Estimates, from a fitted model

# ML-estimated bulk modulus [gigapascals]; ML-estimated thermal conductivity κ [W m⁻¹ K⁻¹]; ML-estimated enthalpy of formation [eV/atom]
CaCu(SiTe3)2 | 31.5 0.72 -0.50
RbTlCl2 | 17.0 0.58 -1.6
Sr2V3Fe7ReO18 | 135 2.76 -2.1
La-Nb-Sn-Rh compound LaNbSn2Rh2 | 123 1.81 -0.72
Ti-Ru-Sn compound TiRuSn | 149 5.5 -0.50
rhenium molybdenum carbide Re0.26Mo0.74C | 370 44.5 -0.19
Ca2SbNbO6 | 88 1.47 -2.8
ZnCF3 | 59 1.95 -2.0
Ir0.6164La0.0536S2 | 104 6.7 -0.52
PPd | 136 17.7 -0.49
Ba3Co2Se3O12 | 54 1.59 -1.9
Zr5Mo24 | 217 64 -0.05
YCu2P2 | 102 17.5 -0.8
zinc lanthanum phosphide Zn4LaP12 | 64 2.71 -0.44
MgTiI2O8 | 49.8 1.36 -1.5
Zr-Ni-Al compound Zr5NiAl3 (space group No. 193) | 108 11.4 -0.52
scandium oxide ScO2 | 197 11.3 -3.3
CoH2SeO5 | 47.5 2.29 -1.0
LiZnF3 | 79 3.65 -2.9
Al0.31Fe0.69O2Ag | 152 3.45 -1.5
Nb-Bi compound Nb3Bi7 | 65 5.9 -0.11
Sr0.75Ba0.25N2O6 | 33.4 1.81 -1.1
Ti5Tl | 109 4.49 -0.10
Tb-Ce-Rh compound TbCe9Rh3 | 36.7 0.77 -0.46